README: all listed values are machine-learned estimates of what the stated method would give and should not be cited as calculations or measurements. Some random noise has been added.

Note on Pt(001) bonded to lithium niobate-type LiNbO3(11-20) with O at a dose of 9.8e14 cm^-2 in between (remark: this method failed a lab check: a work of adhesion's change between two substrates): relaxed separation energy per unit area with ML-estimated r2SCAN+rVV10 is 1.0 J/m2.
Note that the ML-estimated HSE06 capture energy (drop in energy on adding one neutral interstitial to the neutral cluster) for the complex formed when a single S interstitial joins a dopant-vacancy complex of composition NV in Si is 5.5 eV.
Next is the Pt(001)/HfSiO4(100) (zircon structure) junction incorporating H at 1 monolayer coverage (remark: not checked against measurements), where ML-estimated r2SCAN puts the relaxed work of separation (cost per unit area of detaching the film, with the impurity on the more favourable face) at 0.1 J/m².
The ML-estimated HSE06 functional places the complex binding energy (sum of the two neutral formation energies minus that of the neutral pair) for the nearest-neighbour configuration of the C_i defect and one Cd atom in place of a host Si atom in SiGe, ordered as zinc blende (the real alloy is random) at 1.0 eV.
The ML-estimated HSE06 result for the binding energy (energy released when two neutral defects form a neutral pair) of the first-neighbour pair formed by substitutional Nb on the Ge site and interstitial Zn in SiGe (F-43m) is 1.2 eV.
